Formula, Space group, System, Functional, Result
In7Tl8AlS16, #19, -, ML-r2SCAN+rVV10, hole eff. mass 1.0 m_e
In4IrSr, #63, "v_In[0], In-rich limit", ML-r²SCAN, energy of formation 1.3 eV